{"compound": "Fm-3m ZrN(100) on I-42d AgGaSe2(110)", "method": "ML-r2SCAN+rVV10 with HSE06 band edges", "remark": "this method failed a lab check", "Schottky barrier height for holes [eV]": 1.03}
{"compound": "cubic Zn₂InFe₁₅N₄", "space_group": "F4̄3m, no. 216", "method": "ML-r2SCAN", "light transmittance τ_v of a 10 nm layer [%]": 25.3}